Approximate values: calculated results with some random noise added.

The value we adopt for the approximate HSE06 hybrid DFT transition level below conduction band (+1/0) of Fe on Ga's site next to Zr on Ga's site in β-Ga2O3 (C2/m) is about 1.37 eV.
Applied to the Ti_Zr–F_O complex in monoclinic zirconia (P2_1/c), approximate r2SCAN meta-GGA gives the transition level above valence band (0/-1) as 4.0 eV.
With approximate r2SCAN (VASP, unrelaxed), the shift of the electron barrier for interstitial S in the amorphous film of an a-Ti0.50(Si,Ge)0.50/Si0.5Ge0.5 contact (site 3, 3 Ti, 1 Ge and 3 Si neighbors, sample 10) is 0.0 eV.
The short answer is that the approximate r2SCAN+rVV10 with HSE06 band edges electron barrier from the lower sheet into the upper for ZrSe2 on Mo0.75W0.25Se2 is about -0.7 eV.
